* Sr3SnTeS4 (space group Cmcm): ML-r2SCAN and r2SCAN+rVV10 static dielectric constant ε<sub>0</sub> 12.6
* triclinic Cu<sub>2</sub>WO<sub>4</sub> (space group P-1), zinc interstitial (Zn<sub>i</sub>): ML-DD-RSH-CAM (remark: further charges may be stable) E(0/−) - E<sub>VBM</sub> 2.87 eV
* PdPt8 (space group Fmmm): ML-r2SCAN predicted band gap 0.00 eV
* (210)-oriented tetragonal Nb<sub>2</sub>VMn<sub>5</sub>B<sub>2</sub> surface (space group P4/mbm): ML-r2SCAN surface energy γ 2.63 J m-2
* InGaP<sub>2</sub>(110)/TiPt<sub>8</sub> interface: ML-r2SCAN with HSE06 band edges (remark: this method failed a lab check) n-type SBH 0.85 eV
* monoclinic RuSi<sub>2</sub>O<sub>6</sub> (space group C2/c): ML-HSE06 predicted band gap 2.27 eV
* triclinic Mg<sub>2</sub>ThN<sub>3</sub> (space group P1): ML-r2SCAN (remark: without LO-TO splitting) highest Γ-point phonon frequency 713 cm⁻¹
* triclinic ReTe<sub>2</sub> (space group P-1), hydrogen interstitial (H<sub>i</sub>): an ML model of the study of a defect (r2SCAN+rVV10, against HSE06's band edges) (remark: further charges may be stable) E<sub>form</sub> (mid-gap Fermi level, growth conditions favoring the defect) 1.48 eV